MgCu2Au (#59)
functional: ML-revTPSS
D_calc: 10.1 g/cm^3

CaTl2Cd2O4(OH)Cl (#12)
functional: ML-r2SCAN+rVV10
D_calc: 6.77 g/cm^3

YTi36Si17N18 (#187)
functional: ML-DFT-r2SCAN
D_calc: 4.72 g/cm^3

CuMn2V2O8 (#2)
functional: ML-r2SCAN+U
D_calc: 4.28 g/cm^3

Ti15Ga2AgMo12 (#139)
functional: ML-DFT-r2SCAN
D_calc: 7.40 g/cm^3

RbNa6Hg4 (#123)
functional: ML-DFT-r2SCAN
D_calc: 5.03 g/cm^3

BaMn2SiSe6 (#144)
functional: ML-HSE06+D3
D_calc: 5.12 g/cm^3

CaMg11 (#141)
functional: ML-DFT-r2SCAN
D_calc: 1.78 g/cm^3

Sr3Ni6Si2 (#229)
functional: ML-DFT-r2SCAN
D_calc: 5.81 g/cm^3

KFeInTe3 (#2)
functional: ML-DFT-r2SCAN
D_calc: 4.69 g/cm^3

Ta3FeMn4Ni8Sb8 (#160)
functional: ML-DFT-r2SCAN
D_calc: 9.02 g/cm^3

TiGeF6 (Cc)
functional: ML-DFT-r2SCAN
D_calc: 3.22 g/cm^3

CrYb2O7 (#119)
functional: ML-DFT-r2SCAN
D_calc: 6.52 g/cm^3

CaLaY3Ta3O8 (#225)
functional: ML-DFT-r2SCAN
D_calc: 8.34 g/cm^3

Sr3In2Au3 (#63)
functional: ML-DFT-PBEsol
D_calc: 8.39 g/cm^3

TlIn3S2 (P-3m1)
functional: ML-DFT-r2SCAN
D_calc: 6.71 g/cm^3

Sc2Co3Ni3C2 (#2)
functional: ML-DFT-r2SCAN
D_calc: 6.75 g/cm^3

CaTa8O20 (#3)
functional: ML-r2SCAN+U
D_calc: 8.24 g/cm^3

Ba7CrTc14C15 (R3m)
functional: ML-DFT-r2SCAN
D_calc: 6.96 g/cm^3

Sc2NbB6 (#4)
functional: ML-r2SCAN+rVV10
D_calc: 4.67 g/cm^3

ThCoBeH2 (#194)
functional: ML-DFT-PBEsol
D_calc: 9.2 g/cm^3

ScRh4Si2 (#136)
functional: ML-DFT-r2SCAN
D_calc: 8.19 g/cm^3

Y4As7P6 (#160)
functional: ML-DFT-r2SCAN
D_calc: 4.73 g/cm^3

In3Al3SnS8 (#93)
functional: ML-r2SCAN+rVV10
D_calc: 3.86 g/cm^3